Task: estimate the ML-HSE06 result for P on Ta's site in SnTa(PO4)3 (P2) (remark: further charges may be stable).
Answer: transition level above valence band (+1/0) 1.04 eV

Task: estimate the ML-r2SCAN result for Ba₂Pd₂Pt (#55).
Answer: estimated band gap 0.00 eV